SrWMoO7 [P21/c], temperature: 300
functional: ML-r2SCAN meta-GGA
isotopically pure average lattice thermal conductivity at 300 K (r2SCAN, BTE): 0.76 W/mK

Zn$_4$Mg$_2$Si$_5$Se$_{12}$S$_4$ [Cc]
functional: ML-r2SCAN meta-GGA
isotopically pure average lattice thermal conductivity at 300 K (r2SCAN, BTE): 2.69 W/mK

KSnSb [P63mc]
functional: ML-r2SCAN+rVV10
isotopically pure average lattice thermal conductivity at 300 K (r2SCAN, BTE): 2.42 W/mK

In$_2$ZnSiAs$_4$ [I-42m], T = 300 K
functional: ML-r2SCAN+rVV10
lattice thermal conductivity without isotope scattering: 13.3 W/mK

Mg2Zn3SeS4 [I-4m2], at 300 K
functional: ML-r2SCAN meta-GGA
lattice thermal conductivity without isotope scattering: 13.8 W/mK

X1-LSO
functional: ML-r2SCAN+rVV10
isotopically pure average lattice thermal conductivity at 300 K (r2SCAN, BTE): 3.5 W/mK

BiLiTeSe [R3m], temperature: 300
functional: ML-r2SCAN+rVV10
isotopically pure average lattice thermal conductivity at 300 K (r2SCAN, BTE): 1.12 W/mK

TiCa$_2$GeO$_6$ [P2$_1$/c], temperature: 300
functional: ML-r2SCAN meta-GGA
isotopically pure average lattice thermal conductivity at 300 K (r2SCAN, BTE): 6.8 W/mK

MgSb2O6 [P42/mnm], at 300 K
functional: ML-r2SCAN meta-GGA
lattice thermal conductivity without isotope scattering: 30.5 W/mK

Cs2GaSn [I-42d]
functional: ML-r2SCAN meta-GGA
isotopically pure average lattice thermal conductivity at 300 K (r2SCAN, BTE): 0.293 W/mK

Cd$_3$Si$_2$P$_4$PdC$_2$ [I-42d]
functional: ML-r2SCAN+rVV10
isotopically pure average lattice thermal conductivity at 300 K (r2SCAN, BTE): 4.9 W/mK

SnIn$_2$P$_4$S$_8$ [I-4m2], T = 300 K
functional: ML-r2SCAN+rVV10
lattice thermal conductivity without isotope scattering: 0.52 W/mK

Bi$_8$RaBa$_7$Cs$_7$Fr [P-62m], T = 300 K
functional: ML-r2SCAN+rVV10
lattice thermal conductivity without isotope scattering: 0.43 W/mK

Zr2Os3Sn2 [R3m], at 300 K
functional: ML-r2SCAN meta-GGA
lattice thermal conductivity without isotope scattering: 8.9 W/mK

Sn$_3$Be$_3$P$_2$N$_4$ [P1], temperature: 300
functional: ML-r2SCAN+rVV10
isotopically pure average lattice thermal conductivity at 300 K (r2SCAN, BTE): 24.7 W/mK

AgGaInMn$_2$Sc$_3$S$_{10}$ [Pmm2], T = 300 K
functional: ML-r2SCAN meta-GGA
lattice thermal conductivity without isotope scattering: 1.98 W/mK

La2BeP5N11 [C2/m], temperature: 300
functional: ML-r2SCAN meta-GGA
isotopically pure average lattice thermal conductivity at 300 K (r2SCAN, BTE): 13.0 W/mK

AgDyTe$_2$ [P-42$_1$m], T = 300 K
functional: ML-r2SCAN+rVV10
lattice thermal conductivity without isotope scattering: 1.12 W/mK

K6Nb2Si12Br4O29 [Cmcm]
functional: ML-r2SCAN meta-GGA
isotopically pure average lattice thermal conductivity at 300 K (r2SCAN, BTE): 1.25 W/mK

ordered Cd$_{0.5}$Hg$_{0.5}$Sb$_2$ [P4$_1$], temperature: 300
functional: ML-r2SCAN+rVV10
isotopically pure average lattice thermal conductivity at 300 K (r2SCAN, BTE): 0.87 W/mK

NaYbC$_2$O$_6$ [Pmc2$_1$], T = 300 K
functional: ML-r2SCAN meta-GGA
lattice thermal conductivity without isotope scattering: 1.84 W/mK

C$_3$H$_4$CdIN$_3$S [P2$_1$/c], temperature: 300
functional: ML-r2SCAN meta-GGA
isotopically pure average lattice thermal conductivity at 300 K (r2SCAN, BTE): 0.72 W/mK

Ga$_4$CdAs$_4$Se [P-4n2], T = 300 K
functional: ML-r2SCAN+rVV10
lattice thermal conductivity without isotope scattering: 10.6 W/mK

SnInBeK$_2$Se$_2$S$_3$ [Fmm2]
functional: ML-r2SCAN meta-GGA
isotopically pure average lattice thermal conductivity at 300 K (r2SCAN, BTE): 0.81 W/mK